Estimates for ideal, clean interfaces

estimated r²SCAN+rVV10 predicts that a BaTiO$_3$(100) (P4mm)/LiCl(100) (Fm$\bar{3}$m) junction has a work of separation (WoS) of 0.49 J/m2.